Estimated by a model fitted to DFT

crystal  symmetry  case  theory  remark  result
litharge-type SnO  -  complex of the Y-on-Sn substitution and a single N interstitial at nearest-neighbour separation  ML-HSE06  -  charge-neutral pair binding energy 1.34 eV
β-Ga2O3  -  missing Ga atom beside substitutional B on the Ga sublattice  ML-estimated HSE06  -  binding energy (positive if they attract) (B_Ga(0) + v_Ga(-3) → B_Ga–v_Ga(-3)) 0.4 eV
rock-salt MgO  -  K substituting Mg and migrating via a Mg vacancy in the -3 charge state  estimated HSE06  -  migration barrier 2.34 eV
wurtzite ZnO  -  In substituting for Zn directly beside the B-on-Zn substitution  ML-predicted HSE06  -  binding energy (Fermi level at the conduction band's bottom) -0.36 eV
monoclinic HfO2  -  Al_Hf-Cu_i pair  surrogate HSE06  shallow levels aren't counted  transition level above valence band (+2/+1) 0.81 eV
hexagonal La2O3  -  Sc_La substitutional defect with substitutional Zn on the La site as its nearest neighbour  surrogate HSE06  -  complex binding energy with E_F at mid-gap 0.24 eV
HfZrO4  Pc  substitutional F on the O sublattice next to Ge at a Hf site, an ordered alloy  estimated HSE06  shallow levels aren't counted  +1/-1 ionization level above the VBM 4.01 eV
α-Al2O3  -  Fe_Al substitutional defect paired with the Mg-on-Al substitution at nearest-neighbour distance  ML-estimated HSE06  shallow levels aren't counted  0/-1 ionization level above the VBM 1.68 eV